Output of a DFT surrogate (not first-principles results):

compound & theory & remark & estimated Tauc gap [eV] \\
\hline
amorphous Si65B35 oxynitride with 71% N & ML-r2SCAN with HSE06's shift & a learned potential made the glass; this method failed a lab check & 4.61 \\
amorphous Ge27Se54Te19 & ML-r2SCAN with HSE06's shift & a learned potential made the glass; this method failed a lab check & 1.27 \\
Se81S19 glass & ML-r2SCAN with HSE06's shift & a learned potential made the glass; this method failed a lab check & 1.59 \\
amorphous Te78Nb22 oxide & ML-r2SCAN with HSE06's shift & a learned potential made the glass; this method failed a lab check & 3.55 \\
24.2Na2O·42.2TeO2·22.4SiO2·11.2GeO2 glass & ML-r2SCAN with HSE06's shift & a learned potential made the glass; this method failed a lab check & 3.92 \\
amorphous La21Te79 & ML-r2SCAN with HSE06's shift & a learned potential made the glass; this method failed a lab check & 1.07 \\
36.7Al2O3·30In2O3·33.3ZrO2 glass & ML-r2SCAN with HSE06's shift & a learned potential made the glass; this method failed a lab check & 3.92 \\
39.6Al2O3·50.7ZrO2·9.7Y2O3 glass & ML-r2SCAN with HSE06's shift & a learned potential made the glass; this method failed a lab check & 5.48 \\
78HfO2·13MgO·9ZrO2 glass & ML-r2SCAN with HSE06's shift & a learned potential made the glass; this method failed a lab check & 5.45 \\
amorphous Al62Fe35Y3 oxide & ML-r2SCAN with HSE06's shift & a learned potential made the glass; this method failed a lab check & 4.21 \\
Si0.59B0.25Sr0.16O1.083N0.421 glass & ML-r2SCAN with HSE06's shift & a learned potential made the glass; this method failed a lab check & 5.45 \\
Ti0.68Ba0.32O0.672N0.672 glass & ML-r2SCAN with HSE06's shift & a learned potential made the glass; this method failed a lab check & 3.08 \\
amorphous Zr80Ti9La6Al5 oxide & ML-r2SCAN with HSE06's shift & a learned potential made the glass; this method failed a lab check & 4.63 \\
70.3MgO·21.6SiO2·8.1Al2O3 glass & ML-r2SCAN with HSE06's shift & a learned potential made the glass; this method failed a lab check & 5.06 \\
amorphous Sn69Hf23Zn8 oxide & ML-r2SCAN with HSE06's shift & a learned potential made the glass; this method failed a lab check & 2.86 \\
Fe95Ge5 glass & ML-r2SCAN with HSE06's shift & a learned potential made the glass; this method failed a lab check & 3.09 \\
65.3In2O3·29.8ZnO·5WO3 glass & ML-r2SCAN with HSE06's shift & a learned potential made the glass; this method failed a lab check & 2.17 \\
amorphous Si87Mg13 oxynitride with 19% N & ML-r2SCAN with HSE06's shift & a learned potential made the glass; this method failed a lab check & 5.86 \\
Si0.55B0.29Al0.16O0.71N0.71 glass & ML-r2SCAN with HSE06's shift & a learned potential made the glass; this method failed a lab check & 5.10 \\
Sn6Ge13Se81 glass & ML-r2SCAN with HSE06's shift & a learned potential made the glass; this method failed a lab check & 1.53 \\
amorphous B61Ti20Ge19 oxide & ML-r2SCAN with HSE06's shift & a learned potential made the glass; this method failed a lab check & 4.79 \\
amorphous As19Ge14S46Se21 & ML-r2SCAN with HSE06's shift & a learned potential made the glass; this method failed a lab check & 2.12 \\
37PbO·29ZnO·26HfO2·8SiO2 glass & ML-r2SCAN with HSE06's shift & a learned potential made the glass; this method failed a lab check & 3.22 \\
amorphous In39Sn35Si19Ge7 oxide & ML-r2SCAN with HSE06's shift & a learned potential made the glass; this method failed a lab check & 2.74 \\
52BaO·19SiO2·18SrO·11MgO glass & ML-r2SCAN with HSE06's shift & a learned potential made the glass; this method failed a lab check & 4.46 \\
amorphous Co16Sr9Te75 & ML-r2SCAN with HSE06's shift & a learned potential made the glass; this method failed a lab check & 0.92 \\
79ZnO·21ZrO2 glass & ML-r2SCAN with HSE06's shift & a learned potential made the glass; this method failed a lab check & 3.14 \\
amorphous Si61Al23Ta16 oxide & ML-r2SCAN with HSE06's shift & a learned potential made the glass; this method failed a lab check & 5.30 \\
amorphous Nb55Si37Te8 oxide & ML-r2SCAN with HSE06's shift & a learned potential made the glass; this method failed a lab check & 4.28 \\
Si0.9Y0.06Al0.04O1.187N0.509 glass & ML-r2SCAN with HSE06's shift & a learned potential made the glass; this method failed a lab check & 5.27 \\
62.1SiO2·32.6MgO·5.3B2O3 glass & ML-r2SCAN with HSE06's shift & a learned potential made the glass; this method failed a lab check & 6.39 \\
47.9Sc2O3·17.4Ta2O5·34.7HfO2 glass & ML-r2SCAN with HSE06's shift & a learned potential made the glass; this method failed a lab check & 5.05 \\